Rb2CuNi2Se4 (space group P-4) / ML-r2SCAN meta-GGA (remark: without LO-TO splitting) / top zone-centre optical mode: 274 1/cm
LiZr5Al4Ni (space group I4/m), (001) surface / ML-r2SCAN meta-GGA / electron work function: 3.79 eV